Task: estimate the ML-r2SCAN+rVV10 result for orthorhombic KHg₂GaS₄ (I222, orthorhombic).
Answer: effective mass of electrons 0.33 m0

Task: estimate the ML-r2SCAN+rVV10, without spin-orbit coupling, over all directions result for tetragonal Sr₃PbS₄ (I4mm, tetragonal).
Answer: effective mass of electrons 0.271 m0

Q: What does ML-r2SCAN meta-GGA give for orthorhombic Sr₂MgAlGe₃N₇ (P2₁2₁2₁, orthorhombic)?
A: The effective mass of electrons is 0.31 m0.

Task: estimate the ML-r2SCAN+rVV10 result for monoclinic HfC₂N₆H₁₂F₆ (C2/m, monoclinic).
Answer: effective mass of electrons 5.6 m0

Task: estimate the ML-r2SCAN+U result for monoclinic La₂CoHfO₆ (P2₁/c, monoclinic).
Answer: effective mass of electrons 15.4 m0

Q: What does ML-r2SCAN+rVV10 give for tetragonal WSeCl₄ (I4, tetragonal)?
A: The effective mass of electrons is 1.89 m0.

Task: estimate the ML-HSE06 with spin-orbit coupling where it matters, over all directions result for Th6Zn6Sn3Se16S8 (P63mc).
Answer: effective mass of electrons 0.36 m0

Task: estimate the ML-r2SCAN+rVV10 result for monoclinic CdH₁₃C₁₇N₅Cl₄ (C2, monoclinic).
Answer: effective mass of electrons 4.9 m0

Q: What does ML-r2SCAN meta-GGA give for monoclinic Cs₇Sr₃AgTe₄Pb₉ (Cc, monoclinic)?
A: The effective mass of electrons is 0.77 m0.

Task: estimate the ML-r2SCAN meta-GGA result for Gd(CN2)F (Cmcm).
Answer: effective mass of electrons 2.07 m0

Q: What does ML-r2SCAN+rVV10 give for α-Ti(HAsO₄)₂·H₂O?
A: The effective mass of electrons is 6.1 m0.

Q: What does ML-r2SCAN+rVV10 give for C9H6N3O7Er (P-1)?
A: The effective mass of electrons is 6.1 m0.

Task: estimate the ML-r2SCAN+U result for monoclinic Ca₂VF₇ (P2₁/c, monoclinic).
Answer: effective mass of electrons 43 m0

Q: What does ML-r2SCAN+rVV10 give for monoclinic Mg₃(PO₄)₂·8H₂O (C2/c, monoclinic)?
A: The effective mass of electrons is 0.50 m0.

Q: What does ML-r2SCAN+rVV10 give for orthorhombic Cs₈As₂Se (Immm, orthorhombic)?
A: The effective mass of electrons is 0.31 m0.

Q: What does ML-r2SCAN+rVV10 give for triclinic Se₁₄H₁₀ClGeO₃V (P-1, triclinic)?
A: The effective mass of electrons is 5.3 m0.